| Crystal | Symmetry | System | Method | Remark | Acceptor level (0/1-) above E$_{v}$ [eV] |
|---|---|---|---|---|---|
| YSbSe3 | P21/m | interstitial Sb | ML-hybrid DFT (HSE06) | further charges may be stable | 1.02 |